Neural-network predictions for possibly hypothetical materials

With ML-DFT (r2SCAN), we obtain for NbAlCuSi4Mo [P-6m2] an imaginary dielectric function ε2 (interband only) at 1.25 eV of 19.5. With ML-DFT (r2SCAN), we obtain for Sr2Mg8IrRu [P42/nnm, no. 134] an imaginary dielectric function ε2 (interband only) at 1.25 eV of 10.6. With ML-DFT (r2SCAN), we obtain for Ta6C2N [P-3m1, no. 164] an imaginary dielectric function ε2 (interband only) at 1.25 eV of 28.8. With ML-DFT (r2SCAN), we obtain for Er2Cu2Si3 [Cmmm, no. 65] an imaginary dielectric function ε2 (interband only) at 1.25 eV of 22.8. With ML-DFT (r2SCAN), we obtain for CrPt [P4/nmm, no. 129] an imaginary dielectric function ε2 (interband only) at 1.25 eV of 39.5. Calculations on Ni4GaAl2 [I4/mmm, no. 139] with ML-DFT (r2SCAN) yield an imaginary dielectric function ε2 (interband only) at 1.25 eV of 17.9. Calculations on YIn4Ga2 [Cmmm] with ML-DFT (r2SCAN) yield an imaginary dielectric function ε2 (interband only) at 1.25 eV of 54.4. With ML-DFT (r2SCAN), we obtain for Mg24Al15Zn5Sn4 [Pm, no. 6] an imaginary dielectric function ε2 (interband only) at 1.25 eV of 60. Calculations on Al8Cr4AgPt3 [C2/m] with ML-DFT (r2SCAN) yield an imaginary dielectric function ε2 (interband only) at 1.25 eV of 27.9. Calculations on YTiAs2Rh2 [Cm, no. 8] with ML-DFT (r2SCAN) yield an imaginary dielectric function ε2 (interband only) at 1.25 eV of 19.2. With ML-r2SCAN+rVV10, we obtain for La4As2PTe [P2/m] an imaginary dielectric function ε2 (interband only) at 1.25 eV of 0.434. Calculations on GeAuSn2 [P21/m, no. 11] with ML-DFT (r2SCAN) yield an imaginary dielectric function ε2 (interband only) at 1.25 eV of 46.8.